{"formula": "BaYbCdP2", "sg": "Cmc21", "xc": "ML-r2SCAN+rVV10", "interband ε2 (0.75 eV)": 7.6}